Surrogate-model predictions

Cu(001) on top of BaF$_{2}$(110) (fluorite structure)
functional: estimated r2SCAN+rVV10
remark: this method failed a lab check: a work of adhesion's change between two substrates
work of separation: 0.4 J m⁻²

hexagonal NbN(10$\bar{1}$0)/ZrRh$_{3}$(111) stack
functional: estimated r2SCAN+rVV10
work of separation: 3 J m⁻²